crystal & symmetry & case & functional & result \\
\hline
HfNa3K3Cs5Si12 & P4/nmm & temperature: 300 & ML-r2SCAN meta-GGA & isotopically pure average lattice thermal conductivity at 300 K (r2SCAN, BTE) 0.45 W/(m·K) \\
Sc2Zn3N4 & R-3m & temp. 300 K & ML-r2SCAN meta-GGA & lattice thermal conductivity without isotope scattering 5.9 W/(m·K) \\